Surrogate-model predictions

crystal & space group & case & theory & remark & result \\
\hline
diamond cubic Si & - & substitutional palladium next to substitutional sulfur & ML-predicted HSE06 & shallow levels aren't counted & transition level above valence band (+2/+1) 0.24 eV \\
diamond-cubic Ge & Fd-3m, cubic & substitutional arsenic next to a native germanium interstitial & estimated HSE06 & shallow levels aren't counted & transition level above valence band (+3/+1) 0.03 eV \\
wurtzite AlN & P63mc & Sr on Al's site next to W on Al's site & ML-HSE06 & shallow levels aren't counted & transition level above valence band (+2/+1) 2.15 eV \\
alpha-Al2O3 & R-3c & Hf on Al's site next to interstitial Na & estimated HSE06 & shallow levels aren't counted & transition level above valence band (+2/+1) 6.11 eV \\
hafnium oxide (HfO2) & Pca21, orthorhombic & aluminum substituting for hafnium next to lutetium substituting for hafnium & estimated HSE06 & shallow levels aren't counted & transition level above valence band (0/-2) 1.44 eV \\
β-Si3N4 & - & scandium substituting for silicon next to a silicon-on-nitrogen antisite defect & ML-HSE06 & shallow levels aren't counted & transition level above valence band (+3/+2) 1.33 eV \\
α-quartz SiO2 & P3221, trigonal & beryllium substituting for silicon next to a native silicon interstitial & estimated HSE06 & shallow levels aren't counted & transition level above valence band (-1/-2) 6.91 eV \\
hexagonal La2O3 & - & bromine substituting for oxygen next to nitrogen substituting for oxygen & ML-HSE06 & shallow levels aren't counted & transition level above valence band (+1/0) 2.23 eV \\
2H-MoS2 & - & oxygen interstitial next to a vanadium interstitial & ML-HSE06 & shallow levels aren't counted & transition level above valence band (+1/0) 1.29 eV \\
4H-SiC & - & bismuth substituting for silicon next to a nitrogen interstitial & estimated HSE06 & shallow levels aren't counted & transition level above valence band (+1/0) 1.08 eV \\
monoclinic ZrO2 & - & arsenic substituting for oxygen next to barium substituting for zirconium & estimated HSE06 & shallow levels aren't counted & transition level above valence band (+3/+1) 2.38 eV \\
bixbyite In2O3 & Ia-3 & K on In's site next to a vacancy of O & surrogate HSE06 & shallow levels aren't counted & transition level above valence band (+2/+1) 0.35 eV \\
rutile SnO2 & - & carbon substituting for oxygen next to an oxygen vacancy defect & ML-HSE06 & shallow levels aren't counted & transition level above valence band (+8/+6) 0.34 eV \\
cubic Y2O3 & - & tantalum substituting for yttrium next to an yttrium vacancy defect & estimated HSE06 & shallow levels aren't counted & transition level above valence band (-1/-2) 5.16 eV \\